- CuZn(110) on top of Pt$_2$Si(100) (ThH2 structure): ML-r2SCAN+rVV10 (remark: this method failed a lab check) work of separation 3.01 J/m²
- Os(0001) on top of TaN(110) (rock salt structure): ML-r2SCAN+rVV10 (remark: this method failed a lab check) work of separation 4.83 J/m²
- Fe(110) on top of TiSi$_2$(010) (C54 structure): ML-r2SCAN+rVV10 (remark: this method failed a lab check) work of separation 3.91 J/m²
- AgMg(110) on top of LaAlO$_3$(10−14) (rhombohedral perovskite structure): ML-r2SCAN+rVV10 (remark: this method failed a lab check) work of separation 1.09 J/m²